Crystal  Space group  Case  Theory  Remark  Result
amorphous Co59B30Na11  -  -  ML-DFT (r2SCAN)  a learned potential made the glass  E_form 0.08 eV/atom
GdB₂O₄F  #145  F interstitial  ML-r²SCAN with HSE06 band edges  further charges may be stable  trap level Et − Ev (-/0) 1.87 eV
TaSn₂AsO₈  #2  -  ML-r²SCAN+rVV10  -  estimated band-gap energy 2.31 eV
K2AgP  Cmcm  -  an ML model of an optimally tuned hybrid with spin-orbit coupling  -  estimated band-gap energy 2.18 eV
CaBi2Y4O10  P-1  (100) surface, from the bulk band edges  ML-hybrid DFT (HSE06)  -  ionisation energy 5.14 eV
amorphous As55C23H10O12 at 2.462 g/cm³  -  -  ML-r²SCAN+rVV10  a learned potential made the glass  modulus of elasticity 92 GPa
Fm-3m KCl(110) on P21/c La2Si2O7(001)  -  -  ML-r²SCAN+rVV10 with HSE06 band edges  -  VBO (film − the substrate) -0.24 eV
ZnTiO₃  #148  -  ML-DFT (r2SCAN)  -  static k value 24.2
Cr(110) in contact with SiC(101̄0) (4H type)  -  -  ML-r²SCAN+rVV10  this method failed a lab check  reversible work per unit area to separate the interface into two free surfaces 3.77 J/m²
La₂O₂Te  #139  F replacing O  ML-r²SCAN with HSE06 band edges  further charges may be stable  trap level Et − Ev (-/0) 2.88 eV
Se(0 0 1) surface  #58  -  ML-r²SCAN+D4  -  γ_surf 0.14 J/m²
Sc₂Pb₂AsP₃  #5  -  ML-r²SCAN+rVV10  -  shear modulus G 27.2 GPa
Sr₂Si  #62  -  ML-r²SCAN+rVV10  -  estimated band-gap energy 0.58 eV
K4Sr3CdCo2O10  Cmcm  -  ML-r²SCAN and HSE06  -  static k value 11.4
Y₄₇Fe₂₅Hf₉B₁₉ glass  -  -  ML-DFT (r2SCAN)  a learned potential made the glass  dens. 5.77 g/cc
LuMg₂N₂(0001) surface  #164  -  an ML model of the study of adsorption in HSE06+D4 (starting from r²SCAN's structures)  -  O adsorption energy (HSE06+D4) -1.81 eV
amorphous SiO2/HfO2 with an oxide layer of 75% Sn and 25% Mg  -  -  ML-DFT (r2SCAN)  a learned potential made the glass; this method failed a lab check; the HfO2 is largely crystalline  Vth shift -0.097 V
Ba₆In₂Ga  #136  -  ML-DFT (r2SCAN)  -  compression modulus 16.8 GPa
Ag₂HgSiTe₂Se₂(1 0 0) surface  #5  -  ML-DFT (r2SCAN)  -  γ_surf 0.21 J/m²
Tb4Ga  P4/nbm  -  ML-DFT (r2SCAN)  -  compression modulus 48.3 GPa
BaSr₃Pd  #107  neutral Pd monovacancy, Pd-rich  ML-r²SCAN+rVV10  -  energy of formation 1.42 eV
PdSiTe  P-31m  -  ML-DFT (r2SCAN)  -  shear modulus G 24.4 GPa
Zn₂Sn₂SbP₃  #17  P monovacancy  ML-r²SCAN with HSE06 band edges  further charges may be stable  trap level Et − Ev (-/0) 0.49 eV
CsMgAlS3  C2221  -  ML-r²SCAN and r²SCAN+rVV10  -  static k value 7.0